This document contains no calculations or measurements, only machine-learned estimates of what each named method would give. Some random noise has been added.

Property: film-substrate work of separation (including relaxation, with the impurity remaining on the surface where it is more stable); system: a layer of Sb(0001) on a substrate of monazite-type LaPO4(010) with a sheet density of 3.1e14 H atoms per cm² sandwiched between them (remark: not checked against measurements); estimated r2SCAN value: 0.1 J/m2.
Note on the Pd(111)/HfO2(111) (baddeleyite structure) interface with a sheet density of 1.3e15 C atoms per cm² (remark: not checked against measurements): relaxed work of separation (cost per unit area of detaching the film, with the impurity on the more favourable face) with estimated r2SCAN is about 0.0 J/m².
For a film of Au(111) on RuO2(110) (rutile structure) with 1.0e15 atoms/cm² of O at the interface (remark: not checked against measurements), estimated r2SCAN gives the separation energy per unit area (after relaxation, impurity kept on the side that minimizes the energy) as about 0.46 J/m².
The relaxed work of separation obtained with estimated r2SCAN+rVV10 for the interface between Ir(111) and K2NiF4-type Sr2TiO4(001) containing a sheet density of 8.7e14 F atoms per cm² (remark: this method failed a lab check: a work of adhesion's change between two substrates) is 1.6 J/m².
In this work, the relaxed separation energy per unit area for CuZn(110) deposited over N impurities at 1.3e15 cm⁻² on K2NiF4-type Sr2TiO4(001) (remark: not checked against measurements) at the estimated r2SCAN level is 0.0 J/m2.
When Ag(111) deposited over Zr at 2/3 monolayer coverage on Ca-ended orthorhombic perovskite-type CaSnO3(010) (remark: not checked against measurements) is treated with estimated r2SCAN, the film-substrate work of separation (including relaxation, with the impurity remaining on the surface where it is more stable) is about 2.29 J/m².
System: Si-ended A15-type V3Si(111) coated with Ag(001), with 7.9 atoms of P per square nanometre at the boundary (remark: this method has passed no lab check, and failed one on pairs that react); functional: estimated r2SCAN+rVV10; relaxed separation work: 1.2 J/m².
